Estimated by a model fitted to DFT

Calculations on Pbcn V2C(110) on Pnma Co2Si(001) with surrogate r²SCAN+rVV10 yield a work of separation of 5.58 J m⁻².

With surrogate r²SCAN+rVV10, we obtain for tetragonal HfO2(100) on a BaZrO3(110) substrate a work of separation of 2 J m⁻².

Calculations on Cmcm HfSi2(010) on F-43m CdSe(110) with surrogate r²SCAN+rVV10 (remark: this method failed a lab check: work of separation) yield a work of separation of 1.51 J m⁻².

With surrogate r²SCAN+rVV10, we obtain for P63/mmc Sm(0001) on I4/mmm OsAl2(101) (remark: this method failed a lab check: work of separation) a work of separation of 3.22 J m⁻².

With surrogate r²SCAN+rVV10, we obtain for Sr2Nb5O9(001) on a Te(10-10) substrate (remark: this method failed a lab check: work of separation) a work of separation of 1.03 J m⁻².

Calculations on ThN(111) on a Nb3Sn(111) substrate with surrogate r²SCAN+rVV10 yield a work of separation of 3.01 J m⁻².

Calculations on W2C(010) on a NbBO4(110) substrate with surrogate r²SCAN+rVV10 (remark: this method failed a lab check: work of separation) yield a work of separation of 2.33 J m⁻².

Calculations on Bi3Se4(0001) on a Nb3Au(111) substrate with surrogate r²SCAN+rVV10 yield a work of separation of 3.33 J m⁻².

Calculations on K2Te(110) on a LaScO3(100) substrate with surrogate r²SCAN+rVV10 yield a work of separation of 0.81 J m⁻².

With surrogate r²SCAN+rVV10, we obtain for Pnma LaLuO3(100) on P4mm PbTiO3(100) a work of separation of 1.93 J m⁻².

With surrogate r²SCAN+rVV10, we obtain for NbAs(001) on a CdBr2(0001) substrate (remark: this method failed a lab check: work of separation) a work of separation of 1.07 J m⁻².

With surrogate r²SCAN+rVV10, we obtain for Th(111) on a MoO3(100) substrate (remark: this method failed a lab check: work of separation) a work of separation of 5.14 J m⁻².